Surrogate-model predictions

Formula & Method & Remark & Work of separation [J/m²] \\
\hline
HfMo2(100) [Fd-3m] on top of YH2(110) [Fm-3m] & ML-r2SCAN+rVV10 & - & 3.1 \\
CuAl(10-1) [C2/m] on top of PdHg(101) [P4/mmm] & ML-r2SCAN+rVV10 & - & 2.48 \\
PtTe2(0001) [P-3m1] on top of ThRh3(100) [Pm-3m] & ML-r2SCAN+rVV10 & - & 2.5 \\
NiS(02-21) [R3m] on top of ScNi2(111) [Fd-3m] & ML-r2SCAN+rVV10 & - & 3.59 \\
V3Si(100) [Pm-3n] on top of Sr3BiN(100) [Pm-3m] & ML-r2SCAN+rVV10 & this method failed a lab check: work of separation & 2.08 \\
YNi2(100) [Fd-3m] on top of V2C(110) [Pbcn] & ML-r2SCAN+rVV10 & - & 3.78 \\
Ti6Ge5(110) [Ibam] on top of Ge3N4(10-10) [P31c] & ML-r2SCAN+rVV10 & this method failed a lab check: work of separation & 3.21 \\
Pt(111) [Fm-3m] on top of AlF3(10-11) [R-3c] & ML-r2SCAN+rVV10 & this method failed a lab check: work of separation & 0.42 \\
P21212 Pd7Se4(010) on Cmcm FeAl6(100) & ML-r2SCAN+rVV10 & - & 3.16 \\
Fm-3m CoSi2(110) on P63/mmc Tc(10-10) & ML-r2SCAN+rVV10 & - & 4.64 \\
Im-3m Ta(100) on Pm-3n W(100) & ML-r2SCAN+rVV10 & - & 5.53 \\
TbZn(110) [Pm-3m] on top of InBO3(10-11) [R-3c] & ML-r2SCAN+rVV10 & this method failed a lab check: work of separation & 2.59 \\
Pd(111) [Fm-3m] on top of Ba4As2O(001) [I4/mmm] & ML-r2SCAN+rVV10 & this method failed a lab check: work of separation & 1.77 \\
Ca4Sb2O(001) [I4/mmm] on top of CaO(100) [Fm-3m] & ML-r2SCAN+rVV10 & - & 0.72 \\
Pd3Sn(100) [Pm-3m] on top of AuSn4(010) [Ccce] & ML-r2SCAN+rVV10 & - & 2.83 \\
R-3m PdCoO2(01-12) on P21/c Co2Al9(101) & ML-r2SCAN+rVV10 & - & 2.85 \\